At the ML-DFT-r2SCAN level, SrY2Tc (P4/mmm, No. 123) shows a R(450 nm) of 47.1 %.
According to ML-DFT-r2SCAN, Co3In2Si (P63/mmc, No. 194) has a logarithmic derivative of the magnetic moment with respect to volume of 3.74.